ML estimates for possibly hypothetical materials (not simulated directly).

Formula & Space group & Functional & Plasma frequency [eV] \\
\hline
VGa$_4$Al & F$\bar{4}$3m & ML-r²SCAN & 3.14 \\